Source of all values: a machine-learned model estimating the named method's output, not calculations or measurements. Some random noise has been added.

Checked the estimated r2SCAN segregation energy (final minus initial energy as the dopant leaves the semiconductor interior for the best interface site) for interstitial Zr in the interfacial region of Y2In/Si(111) (remark: an idealized interface) and got -2.4 eV.
[estimated HSE06] The neutral-pair binding energy (positive when the pair is more stable than its separate neutral parts) for the Sc-on-Si substitution paired with an extra Li atom between lattice sites at nearest-neighbour distance in SiGe, ordered as zinc blende (the real alloy is random) is 0.75 eV.
In the case of Au at an interstitial site next to an interstitial Cl atom in silicon, the neutral-pair binding energy from estimated HSE06 is 0.9 eV.
The estimated r2SCAN result for the relaxed adhesion energy (work per area to split the interface, minimized over which surface keeps the impurity) of an overlayer of Sn(100) on Li3PO4(110) (lithiophosphate structure) with 11.3 Cl atoms per square nanometre at the buried interface (remark: not checked against measurements) is 0.1 J/m².
Based on estimated HSE06, the defect-pair binding energy (all species neutral, positive for attraction) for an interstitial O atom with F on the Ge sublattice as its nearest neighbour in SiGe, ordered as zinc blende (the real alloy is random) is estimated at about 2.4 eV.
